Surrogate-model predictions

Within estimated r²SCAN+rVV10, Pm-3m YbPd(110) on C2/m In2Si2O7(110) (remark: this method failed a lab check: work of separation) is found to have a work of separation (WoS) of 2.05 J m⁻².
a film of tetragonal AgLaOS (001) on orthorhombic BiInO3 (010) was studied in estimated r²SCAN+rVV10, where its work of separation (WoS) equals 1 J m⁻².
Within estimated r²SCAN+rVV10, a film of orthorhombic SrSn (111) on tetragonal MnIr (112) is found to have a work of separation (WoS) of 2.48 J m⁻².
Cmcm YGe(001) on P63/mmc Os(0001) was studied in estimated r²SCAN+rVV10, where its work of separation (WoS) equals 3.06 J m⁻².
a film of cubic Ta3Al2C (100) on tetragonal TaO2 (110) was studied in estimated r²SCAN+rVV10, where its work of separation (WoS) equals 2.8 J m⁻².
Within estimated r²SCAN+rVV10, P63/mmc Ti2AlN(10-10) on Pnma GeS(100) (remark: this method failed a lab check: work of separation) is found to have a work of separation (WoS) of 0.88 J m⁻².
Within estimated r²SCAN+rVV10, a film of hexagonal Mg (10-10) on hexagonal Hf (10-10) is found to have a work of separation (WoS) of 2.75 J m⁻².
P63/mmc PtSn(10-10) on Pm-3m VTc(111) was studied in estimated r²SCAN+rVV10, where its work of separation (WoS) equals 3.09 J m⁻².
a film of bcc K (110) on orthorhombic HfSi2 (010) was studied in estimated r²SCAN+rVV10, where its work of separation (WoS) equals 1.04 J m⁻².
Within estimated r²SCAN+rVV10, In(101) on ReB2(10−10) (rhenium diboride structure) (remark: this method has passed no lab check, and failed one on pairs that react) is found to have an interfacial cleavage energy of 2.52 J m⁻².
Within estimated r²SCAN+rVV10, a film of CsCl-type NdCd (110) on rhombohedral Sb (0001) is found to have a work of separation (WoS) of 1.27 J m⁻².
Within estimated r²SCAN+rVV10, a film of hexagonal ZrNi3 (10-10) on tetragonal SrWO4 (101) (remark: this method failed a lab check: work of separation) is found to have a work of separation (WoS) of 1.01 J m⁻².
Within estimated r²SCAN+rVV10, a film of tetragonal V5Si3 (100) on orthorhombic SrCaGe (100) (remark: this method failed a lab check: work of separation) is found to have a work of separation (WoS) of 1.94 J m⁻².
a film of orthorhombic Mo2C (010) on rhombohedral Ni3C (01-12) was studied in estimated r²SCAN+rVV10, where its work of separation (WoS) equals 5.36 J m⁻².
Within estimated r²SCAN+rVV10, a film of cubic LaTe (100) on wurtzite-derived Mg2PN3 (100) (remark: this method failed a lab check: work of separation) is found to have a work of separation (WoS) of 0.51 J m⁻².
a film of cubic LaZn (110) on fcc Th (100) was studied in estimated r²SCAN+rVV10, where its work of separation (WoS) equals 1.84 J m⁻².